Machine-learned estimates follow: all values approximate what the named method would give, and none is a calculation or measurement. Some random noise has been added.

Question: For a Sn dopant on an Al site paired with a Br dopant on an O site (Sn_Al–Br_O) in rhombohedral lanthanum aluminium oxide, what is the association energy (neutral pair from neutral constituents, energy cost of separating the pair) in ML-estimated hybrid DFT (HSE06)? Answer: about -0.1 eV.
For Se on Te's site next to interstitial B in zinc-blende CdTe (F-43m), the binding energy of the complex (neutral pair from neutral constituents, energy released on pairing) at the ML-estimated hybrid DFT (HSE06) level of theory is about 0.87 eV.
The ML-estimated hybrid DFT (HSE06) data give the binding energy for neutral pair from neutral constituents (energy released on pairing) for Cl on O's site next to Sb on O's site in rutile SnO2 (P42/mnm) as 0.74 eV.
ML-estimated hybrid DFT (HSE06) binding energy (positive if they attract) (between neutral defects) for the N_i–Se_O center in HfO2 (#29): 0.7 eV.
Within ML-estimated hybrid DFT (HSE06), the pair binding energy for neutral pair from neutral constituents (positive = bound) for Y on Zn's site next to interstitial Al in zinc-blende ZnS (F-43m) comes to about 0.3 eV.
For C on Zn's site next to interstitial Pd in zinc-blende ZnS (F-43m), the ML-estimated hybrid DFT (HSE06) binding energy (positive if they attract) (between neutral defects) is 2.8 eV.
